{"compound": "Tl (0001)/tugarinovite-structured MoO2 (010)", "method": "ML-r2SCAN+rVV10", "remark": "this method failed a lab check", "work of separation [J/m²]": 0.64}
{"compound": "W (110)/rock salt-structured NbC (001)", "method": "ML-r2SCAN+rVV10", "remark": "this method failed a lab check", "work of separation [J/m²]": 3.98}
{"compound": "Cd (0001)/scheelite-structured LiYF4 (112)", "method": "ML-r2SCAN+rVV10", "remark": "this method failed a lab check", "work of separation [J/m²]": 0.31}
{"compound": "CuAu (101)/scheelite-structured BaWO4 (101)", "method": "ML-r2SCAN+rVV10", "remark": "this method failed a lab check", "work of separation [J/m²]": 0.49}
{"compound": "Cu (001)/Ga2O3 (01−12) (corundum type)", "method": "ML-r2SCAN+rVV10", "remark": "this method failed a lab check", "work of separation [J/m²]": 1.52}
{"compound": "Y (0001)/FeB-structured TiSi (210)", "method": "ML-r2SCAN+rVV10", "remark": "this method failed a lab check", "work of separation [J/m²]": 2.73}
{"compound": "Sb (0001)/rock salt-structured ZrC (001)", "method": "ML-r2SCAN+rVV10", "remark": "this method failed a lab check", "work of separation [J/m²]": 0.77}
{"compound": "Pt3Sn (111)/Sr-terminated orthorhombic perovskite-structured SrZrO3 (101)", "method": "ML-r2SCAN+rVV10", "remark": "this method failed a lab check", "work of separation [J/m²]": 1.20}
{"compound": "Au (111)/Fe2P-structured Pd2Si (10−11)", "method": "ML-r2SCAN+rVV10", "remark": "this method failed a lab check", "work of separation [J/m²]": 2.29}
{"compound": "Ni (001)/anti-CdI2-structured Nb2C (01−11)", "method": "ML-r2SCAN+rVV10", "remark": "this method failed a lab check", "work of separation [J/m²]": 4.36}
{"compound": "CuPd (110)/Si-terminated X1 oxyorthosilicate-structured La2SiO5 (010)", "method": "ML-r2SCAN+rVV10", "remark": "this method failed a lab check", "work of separation [J/m²]": 0.98}
{"compound": "Be (0001)/ζ-Fe2N-structured V2C (110)", "method": "ML-r2SCAN+rVV10", "remark": "this method failed a lab check", "work of separation [J/m²]": 3.77}